SrCa<sub>6</sub>Ge<sub>3</sub>O<sub>14</sub> [P3, No. 143] by ML-HSE06 with spin-orbit coupling where it matters, over all directions -> electron band mass 0.7 m_e
amorphous Ge47Te53 by ML-HSE (remark: a learned potential made the glass) -> predicted electronic band gap ignoring tail states 1.2 eV
stack with a mixed oxide of phosphorus (75%) and scandium (25%) between amorphous SiO<sub>2</sub> and amorphous HfO<sub>2</sub> by ML-r²SCAN (remark: a learned potential made the glass; this method failed a lab check; the HfO2 is largely crystalline) -> threshold-voltage change (ΔV<sub>TH</sub>) -0.39 V
GeTi<sub>2</sub>O<sub>6</sub>(10-1) [C2/m, No. 12] by an ML model of the study of adsorption in HSE06+D4 (starting from r2SCAN's structures) -> OH adsorption energy (HSE06+D4) 2.0 eV
Ba<sub>2</sub>NiWO<sub>6</sub> [P2<sub>1</sub>, No. 4], point defect H<sub>i</sub> by an ML model of the study of a defect (r2SCAN, against HSE06's band edges) (remark: further charges may be stable) -> formation energy of the defect with the Fermi level at mid-gap, under growth conditions that favour it 0.6 eV
ML h-BN/TiTe<sub>2</sub> interface by ML-r2SCAN+rVV10 -> unrelaxed W<sub>sep</sub> 0.3 J m⁻²
RuB [Pnma], B migration by the interstitial mechanism, path: the easiest by ML-r2SCAN on a learned potential's paths -> migration energy ΔE<sub>m</sub> 0.9 eV
YTaO<sub>4</sub> [C2/c, No. 15], point defect Ti<sub>Ta</sub>, in the growth limit that most favours this defect by ML-r2SCAN with HSE06 band edges (remark: further charges may be stable) -> formation energy ΔE<sub>f</sub> with the Fermi level at the center of the bandgap -0.2 eV
SrVO<sub>2</sub>(SeO<sub>3</sub>)F [Pbca, No. 61], point defect S<sub>F</sub>, in the growth limit that most favours this defect by ML-r2SCAN with HSE06 band edges (remark: further charges may be stable) -> formation energy ΔE<sub>f</sub> with the Fermi level at the center of the bandgap 5.3 eV
CuHg2GaS4 [I-4] by ML-r2SCAN+rVV10 -> formation energy per atom -0.4 eV per atom
hexagonal Ba<sub>4</sub>Ta<sub>2</sub>O<sub>9</sub>(0001)/tetragonal Ba<sub>2</sub>SnO<sub>4</sub>(001), coincidence cell 2 by ML-r2SCAN+rVV10 (remark: this method failed a lab check) -> work of separation 0.7 J m⁻²
Pd<sub>2</sub>CuZn<sub>2</sub> [C2/m, No. 12] by ML-r²SCAN -> shear modulus G 43 GPa
BaMgAl<sub>2</sub>(041) [Cmcm, No. 63] by ML-r²SCAN -> surface energy 0.7 J m⁻²
monolayer α-In2Se3 (octahedral In down) on PdTe2 by ML-r2SCAN+rVV10 with HSE06 band edges (remark: this method failed a lab check) -> n-type barrier height -0.3 eV
HgGa<sub>4</sub>As<sub>4</sub>Se [R3m, No. 160], point defect Th<sub>Hg</sub> by ML-HSE (remark: further charges may be stable) -> ε(+1/0) − E<sub>v</sub> 0.9 eV
CoGa2Al6 [P312] by ML-r²SCAN -> formation energy per atom -0.1 eV per atom
amorphous 33.9Al2O3–23.6Y2O3–42.5SiO2 (mol%) by an ML model of a learned potential -> density 3.5 g cm⁻³
Fm-3m Ag(110) on P63mc AlN(10-10), fit 2 by ML-r2SCAN+rVV10 with HSE06 band edges (remark: this method failed a lab check) -> n-type barrier height 3.1 eV
TiN(001)/SrO-terminated cubic perovskite-structured SrTiO<sub>3</sub>(001) by ML-r2SCAN+rVV10 (remark: this method failed a lab check) -> work of separation 0.8 J m⁻²
Fr<sub>2</sub>HgSbCl<sub>6</sub> [Fm-3m, No. 225] by ML-r2SCAN+rVV10, from the Fermi surface -> ⟨ω<sub>p</sub>⟩ 2.5 eV
a-Al<sub>18</sub>Te<sub>26</sub>Se<sub>56</sub> (at.%) by ML-r2SCAN+rVV10 (remark: a learned potential made the glass) -> Young's modulus of elasticity 21 GPa
Sr<sub>2</sub>Co<sub>5</sub>B<sub>4</sub> [Cmme, No. 67] by ML-r²SCAN (remark: without LO-TO splitting) -> top zone-centre optical mode 724 cm-1
β-Ga<sub>2</sub>O<sub>3</sub>/β-Al<sub>0.75</sub>In<sub>0.5</sub>Ga<sub>0.75</sub>O<sub>3</sub> heterojunction (substrate: β-Al<sub>0.5</sub>Ga<sub>1.5</sub>O<sub>3</sub>(001)) by an ML model of a dielectric-dependent hybrid + SOC (remark: this method failed a lab check) -> valence band offset (β-Ga<sub>2</sub>O<sub>3</sub> relative to β-Al<sub>0.75</sub>In<sub>0.5</sub>Ga<sub>0.75</sub>O<sub>3</sub>) -0.2 eV
BiIn<sub>2</sub>Se<sub>4</sub> [I4/m, No. 87] by ML-r2SCAN+rVV10 -> effective hole mass 1.9 m_e
MgSe [F-43m], Se migration by the vacancy mechanism, path: the easiest by ML-r2SCAN+rVV10 on a learned potential's paths -> migration energy ΔE<sub>m</sub> 1.3 eV
Sr<sub>4</sub>In<sub>2</sub>Se<sub>2</sub>S<sub>5</sub> [P4/mbm, No. 127], for T = 300 K by ML-r2SCAN+rVV10 -> κ<sub>L</sub> (isotopically pure) 1.2 W/(m K)
Al<sub>2</sub>O<sub>3</sub> with an AlAu metal gate, with 4.5 O/nm² at the interface by ML-r²SCAN (remark: a learned potential made the glass; this method failed a lab check) -> WF_eff 4.3 eV
MgCO<sub>3</sub>(10-11) [R32, No. 155] by ML-r²SCAN -> adsorption energy E<sub>ads</sub> of H at the r2SCAN level 1.4 eV
Ta<sub>5</sub>Ge<sub>3</sub>Zr(0001) [P-3, No. 147] by ML-r²SCAN -> vacuum work function 3.6 eV
amorphous Si88Nb12 oxide by ML-r2SCAN+rVV10 (remark: a learned potential made the glass) -> Young's modulus of elasticity 62 GPa
Y<sub>2</sub>ZnCdRhO<sub>7</sub> [P-1, No. 2] by ML-PBEsol+U -> ε<sub>s</sub> 22
P6/mmm YbSi2(11-20) on I4mm BaSrTi2O6(110) [perovskite (100)] by ML-r2SCAN+rVV10 (remark: this method failed a lab check) -> work of separation 1.6 J m⁻²